Surrogate-model predictions for known or invented materials.

When the interchange of one Zn atom and one Si atom in ZnSiAsP in Cc, #9 (charge: 0) is calculated with ML-r2SCAN meta-GGA, the antisite pair formation energy (nearby sites) is 1.12 eV.